Learned estimates of DFT results for known or invented materials

Task: estimate the ML-DFT-HSE06 result for monoclinic Y4Ta4NbAs7S4O48 (Cc, no. 9).
Answer: predicted energy band gap 4.28 eV

Q: What does ML-DFT-r2SCAN give for tetragonal Ca2Au3ZnIn4 (P-4m2, no. 115)?
A: The unscreened plasma frequency is 5.66 eV.

Q: What does ML-DFT-r2SCAN give for crystalline RuTa on amorphous HfO2 with 4.5 O/nm² between them (remark: a learned potential made the glass; this method failed a lab check)?
A: The gate electrode EWF is 4.36 eV.

Q: What does ML-DFT-r2SCAN give for monoclinic Y6InS5 (C2/m, no. 12)?
A: The ρ(300 K) is 33.8 uOhm cm.

Q: What does ML-r2SCAN+rVV10 give for amorphous 76.2SnO2-10.5In2O3-13.3HfO2 (mol%) (remark: a learned potential made the glass)?
A: The modulus of elasticity is 128 GPa.

Task: estimate the ML-DFT-r2SCAN result for amorphous As63Ta37 oxide (remark: a learned potential made the glass).
Answer: formation energy per atom -2.28 eV atom⁻¹

Q: What does ML-DFT-r2SCAN give for CdSe(0001) with a ScH2 overlayer?
A: The interfacial energy σ is -0.90 J/m2.

Q: What does ML-r2SCAN+U give for trigonal ThNiTeO6 (P-31c, no. 163)?
A: The valence-band hole effective mass is 5.7 m₀.